MgTaRhIr [No. 119] by ML-r²SCAN => plasma frequency ωp 4.68 eV
Zr6MoBi2 [No. 189] by ML-r²SCAN => plasma frequency ωp 2.07 eV